Neural-network predictions for known or invented materials.

formula; space group; case; functional; valence band maximum below the vacuum level [eV]
TiGe2O6; P4_2/mnm; (100) slab, from the bulk band edges; ML-HSE06; 9.10